Surrogate-model predictions for materials that may not exist (not calculations).

Within ML-r2SCAN meta-GGA, hexagonal Nb3ZnB8 (space group P6/mmm) is found to have an interband contribution to ε_2 at 0.5 eV of 58.